# Machine-learning estimates (not simulated directly)

- monoclinic TbNbO4 (C2/c, monoclinic), diffusion of interstitial niobium, ion charge: 4, path: the easiest: ML-HSE06 on a learned potential's paths migration barrier 1.04 eV
- hafnium(0001) contact to ML tin monosulfide: ML-r2SCAN+rVV10 with HSE06 band edges (remark: this method failed a lab check) barrier height Φ_Bn 1.08 eV
- hexagonal Mn4CoZnN2 (P-6m2, hexagonal): ML-DFT-HSE06 estimated bandgap 0.00 eV
- tantalum nitride (100) contact to ML tin diselenide: ML-r2SCAN+rVV10 unrelaxed separation energy per unit area 3.64 J/m2
- orthorhombic KLuBeSe3 (Cmcm, orthorhombic): ML-DFT-r2SCAN average linear thermal expansion coefficient at 300 K 19.2 ×10⁻⁶ K⁻¹
- amorphous SiO2/HfO2 stack with an oxide layer whose cations are 75% germanium and 25% neodymium: ML-DFT-r2SCAN (remark: a learned potential made the glass; this method failed a lab check; the HfO2 is largely crystalline) V_th shift -0.201 V
- cubic Sc4Rh7Zn6 (Im-3m, cubic): ML-DFT-r2SCAN estimated bandgap 0.00 eV
- yttrium dicarbide/aluminum antimonide (001) interface: ML-DFT-r2SCAN interface energy E_int -0.02 J/m2
- zirconia–crystalline Ti3AlN4 interface, with 4.5 interfacial O atoms per nm²: ML-DFT-r2SCAN (remark: a learned potential made the glass; this method failed a lab check) effective work function (EWF) 4.56 eV
- Si0.6Al0.4S1.8/gallium nitride insulator-semiconductor interface: ML-r2SCAN with hybrid band edges (remark: a learned potential made the glass; this method failed a lab check) CBM of the insulator relative to the semiconductor 2.38 eV
- orthorhombic MnSnF4 (Cmc2_1, orthorhombic): ML-DFT-HSE06 enthalpy of formation -2.59 eV atom⁻¹
- GeSbAsTe (Amm2), (100) surface: ML-RPBE DFT-RPBE adsorption energy E_ads of S 0.23 eV